orthorhombic CaCu3Si9Ge7O36 [Ima2] | ML-r2SCANh (remark: without LO-TO splitting) | highest-frequency Γ mode without LO–TO splitting 1186 cm-1
monoclinic AgSc3SnGa4TiO15 [P2_1] | ML-r²SCAN (remark: without LO-TO splitting) | highest-frequency Γ mode without LO–TO splitting 776 cm-1
monoclinic Na6Sr3Cd3Co2F24 [Cm] | ML-r2SCAN+U (remark: without LO-TO splitting) | highest-frequency Γ mode without LO–TO splitting 522 cm-1
orthorhombic Sr3UN4 [Fmm2] | ML-r²SCAN (remark: without LO-TO splitting) | highest-frequency Γ mode without LO–TO splitting 648 cm-1
orthorhombic CsYMgS3 [Cmcm] | ML-r2SCAN+rVV10 (remark: without LO-TO splitting) | highest-frequency Γ mode without LO–TO splitting 395 cm-1
tetragonal MgPbSe2 [I-42d] | ML-HSEsol (remark: without LO-TO splitting) | highest-frequency Γ mode without LO–TO splitting 277 cm-1
orthorhombic Be6Co7Si2B [Fmmm] | ML-r²SCAN (remark: without LO-TO splitting) | highest-frequency Γ mode without LO–TO splitting 715 cm-1
triclinic NaInSi2O6 [P1] | ML-r2SCAN+U (remark: without LO-TO splitting) | highest-frequency Γ mode without LO–TO splitting 1061 cm-1
monoclinic Tb2(CN2)3 [C2/m] | ML-r²SCAN (remark: without LO-TO splitting) | highest-frequency Γ mode without LO–TO splitting 2143 cm-1
Ba3Sr9Bi4I12 [Pm-3n] | ML-r²SCAN (remark: without LO-TO splitting) | highest-frequency Γ mode without LO–TO splitting 155 cm-1
LuSBr [Pmmn] | ML-r2SCAN+rVV10 (remark: without LO-TO splitting) | highest-frequency Γ mode without LO–TO splitting 309 cm-1
monoclinic Hg2TiPoO6 [C2/m] | ML-HSE (remark: without LO-TO splitting) | highest-frequency Γ mode without LO–TO splitting 721 cm-1
monoclinic Mn(BF4)F [C2/c] | ML-r2SCAN+U (remark: without LO-TO splitting) | highest-frequency Γ mode without LO–TO splitting 1092 cm-1
rhombohedral Sr6BiGa(BO3)6 [R-3] | ML-r²SCAN (remark: without LO-TO splitting) | highest-frequency Γ mode without LO–TO splitting 1336 cm-1
hexagonal TiCoAs [P-62m] | ML-r²SCAN (remark: without LO-TO splitting) | highest-frequency Γ mode without LO–TO splitting 313 cm-1
CaSb2Pd3Rh6F26 [P-1] | ML-r2SCAN+rVV10 (remark: without LO-TO splitting) | highest-frequency Γ mode without LO–TO splitting 589 cm-1
triclinic ZrPa3Ga3GeO12 [P-1] | ML-PBEsol+U (remark: without LO-TO splitting) | highest-frequency Γ mode without LO–TO splitting 697 cm-1
monoclinic Sr2ZnO2(SeO4) [P2_1/c] | ML-r2SCAN+rVV10 (remark: without LO-TO splitting) | highest-frequency Γ mode without LO–TO splitting 791 cm-1
tetragonal BeGeAs2 [I-42d] | ML-HSEsol (remark: without LO-TO splitting) | highest-frequency Γ mode without LO–TO splitting 560 cm-1
LiCdBeGaO4 [Pc] | ML-r²SCAN (remark: without LO-TO splitting) | highest-frequency Γ mode without LO–TO splitting 770 cm-1
hexagonal NaH [P6_3/mmc] | ML-r²SCAN (remark: without LO-TO splitting) | highest-frequency Γ mode without LO–TO splitting 910 cm-1
rhombohedral Mg3HfO5 [R-3] | ML-r²SCAN (remark: without LO-TO splitting) | highest-frequency Γ mode without LO–TO splitting 735 cm-1
monoclinic Li4ZnPtS4 [C2/m] | ML-HSEsol (remark: without LO-TO splitting) | highest-frequency Γ mode without LO–TO splitting 461 cm-1
ScCd2Fe3O8 [P42/mbc] | ML-r²SCAN (remark: without LO-TO splitting) | highest-frequency Γ mode without LO–TO splitting 678 cm-1
monoclinic PdSiSeS2 [C2/m] | ML-r2SCAN+rVV10 (remark: without LO-TO splitting) | highest-frequency Γ mode without LO–TO splitting 570 cm-1
orthorhombic Sr3Ga2O6 [Cmc2_1] | ML-r²SCAN (remark: without LO-TO splitting) | highest-frequency Γ mode without LO–TO splitting 715 cm-1
antiperovskite Fe3PtN | ML-r²SCAN (remark: without LO-TO splitting) | highest-frequency Γ mode without LO–TO splitting 646 cm-1
orthorhombic Mg2HF3 [Amm2] | ML-r²SCAN (remark: without LO-TO splitting) | highest-frequency Γ mode without LO–TO splitting 1287 cm-1
monoclinic Sc2Sn2O7 [C2/m] | ML-HSE (remark: without LO-TO splitting) | highest-frequency Γ mode without LO–TO splitting 870 cm-1
tetragonal Rh5SiB2 [I4/mcm] | ML-r²SCAN (remark: without LO-TO splitting) | highest-frequency Γ mode without LO–TO splitting 578 cm-1
monoclinic La2CdB10O19 [C2] | ML-r²SCAN (remark: without LO-TO splitting) | highest-frequency Γ mode without LO–TO splitting 1474 cm-1
monoclinic Cu3(OH)2Cl4 [P2_1/c] | ML-r²SCAN (remark: without LO-TO splitting) | highest-frequency Γ mode without LO–TO splitting 3408 cm-1